compound & symmetry & system & functional & ionization energy [eV] \\
\hline
Na2RuO3 & C2/c & (001) surface, from the bulk band edges & ML-r2SCAN+U & 2.07 \\